Values estimated by a neural network for known or invented materials (not calculations)

Q: What does ML-r²SCAN give for YNi4Ir (Cmmm, #65)?
A: The enthalpy of formation is -0.36 eV/atom.

Q: What does ML-r²SCAN give for Y13C66 (P-1, #2)?
A: The enthalpy of formation is -0.13 eV/atom.